Estimates, from a fitted model

Columns: ML-estimated energy gap [eV]; ML-estimated modulus of rigidity [GPa]
Cu2GeSe2.32S0.68 is 1.11 26.0
Nd2Zr1.25Sn0.75O7 is 4.61 85
CsSn0.07Ge0.93Br3 is 2.36 7.7
Cl12 Cu10 O6 S1 is 2.19 11.8
NH4Hg0.85Rb0.15F3 is 4.61 8.8
Ce3 Cs4 Nb1 Se8 is 1.82 14.9
Cd1 Eu1 Se4 Sn1 is 1.93 16.3
MnP0.77Ta0.23S3 is 2.31 19.6
Sn0.55Ge0.45Sb2Te4 is 0.38 18.6
Fe2O2.8S0.2 (R-3c) is 1.62 49.3
Al0.15In0.85P is 1.75 35.0
Mn1 O3 Pb1 is 1.64 54
Cs2Sn0.97Ge0.03P2Se6 is 2.02 7.6
As8 Mo5 Rb4 Se24 is 1.16 11.5
Ag1 Bi1 Te4 Zn2 (I-42m) is 0.55 15.0
K2Ti6Hg3Te14 (P-3m1) is 0.27 14.3